ML-r²SCAN+rVV10 with HSE06 band edges predicts that a body-centered tetragonal In(110)/rhombohedral CdCN2(11-20) stack (remark: this method failed a lab check) has an n-type Schottky barrier of 1.9 eV.
ML-r²SCAN+rVV10 with HSE06 band edges predicts that a tetragonal FeNi(101)/tetragonal BaTiO3(110) stack (remark: this method failed a lab check) has an n-type Schottky barrier of 0.0 eV.
ML-r²SCAN+rVV10 with HSE06 band edges gives P63/mmc Zr(0001) on F-43m CdSe(100) (remark: this method failed a lab check) an n-type Schottky barrier of 0.1 eV.
ML-r²SCAN+rVV10 with HSE06 band edges gives a bcc Na(110)/rhombohedral SrZrN2(10-14) stack (remark: this method failed a lab check) an n-type Schottky barrier of -0.2 eV.
ML-r²SCAN+rVV10 with HSE06 band edges gives a monoclinic Ni3Sn4(100)/trigonal La2O2S(01-11) stack (remark: this method failed a lab check) an n-type Schottky barrier of 1.4 eV.
ML-r²SCAN+rVV10 with HSE06 band edges gives a bcc K(110)/cubic CdTe(100) stack (remark: this method failed a lab check) an n-type Schottky barrier of -0.1 eV.
ML-r²SCAN+rVV10 with HSE06 band edges gives a cubic Ba3SnO(111)/rhombohedral Ba2NF(0001) stack (remark: this method failed a lab check) an n-type Schottky barrier of 0.8 eV.
ML-r²SCAN+rVV10 with HSE06 band edges predicts that a MAX-phase Zr2InN(0001)/monoclinic AlGa3N4(010) [wurtzite (11-20)] stack (remark: this method failed a lab check) has an n-type Schottky barrier of 1.0 eV.
ML-r²SCAN+rVV10 with HSE06 band edges gives an orthorhombic Pd3S(001)/tetragonal InGaSb2(100) [zincblende (110)] stack (remark: this method failed a lab check) an n-type Schottky barrier of 0.1 eV.
ML-r²SCAN+rVV10 with HSE06 band edges gives a hexagonal Be(0001)/orthorhombic Ag2BaSnSe4(010) stack (remark: this method failed a lab check) an n-type Schottky barrier of 0.7 eV.
ML-r²SCAN+rVV10 with HSE06 band edges predicts that a hexagonal Mg(0001)/tetragonal InGaAs2(112) [zincblende (110)] stack (remark: this method failed a lab check) has an n-type Schottky barrier of 0.0 eV.
ML-r²SCAN+rVV10 with HSE06 band edges gives a NaCl-type ThGe(100)/cubic BAs(110) stack (remark: this method failed a lab check) an n-type Schottky barrier of 1.3 eV.